Surrogate-model predictions for possibly hypothetical materials (not calculations)

Crystal; Space group; Functional; Remark; Result
TiAl₂ on GaN (0001̄); -; ML-r²SCAN with HSE06 band edges; this method failed a lab check; electron barrier 0.52 eV
V₃Mn₈In; P3m1; ML-r2SCAN; -; shear modulus 71 GPa
CaCu4Al; Cmmm; ML-r2SCAN; -; shear modulus 45.5 GPa
Na₂O; P4₂/mnm; ML-r2SCAN; -; mean electron effective mass 0.40 electron masses